# A fitted model's guesses for real and hypothetical materials (not first-principles results)

[ML-r2SCAN+rVV10] Ag1 C2 Gd1 O6 (space group No. 13): shear modulus = 25 GPa
[ML-r2SCAN] Nd3Hf3Sb3P4 (space group I41/amd): shear modulus = 50 GPa
[ML-r2SCAN] Ac2 Ag1 Pt1 (space group No. 11): shear modulus = 17 GPa
[ML-r2SCAN] Na3Sr2TaS6 (space group C2/m): shear modulus = 26 GPa
[ML-r2SCAN] Mg6AgZn3 (space group P63mc): shear modulus = 28 GPa
[ML-r2SCAN] Nb6 Ru5 Ta1 (space group No. 65): shear modulus = 75 GPa
[ML-r2SCAN] Cu4 Zn1 (space group No. 87): shear modulus = 46 GPa
[ML-r2SCAN+rVV10] Ge1 Ti1 (space group No. 123): shear modulus = 46 GPa
[ML-r2SCAN] PuSi2O6 (space group P-31m): shear modulus = 122 GPa
[ML-r2SCAN] C6 S4 Sc3 Se2 Y9 (space group No. 12): shear modulus = 75 GPa
[ML-r2SCAN] Y4CrGa12 (space group Im-3m): shear modulus = 52 GPa
[ML-r2SCAN] Co2 Cu1 Ni2 (space group No. 164): shear modulus = 91 GPa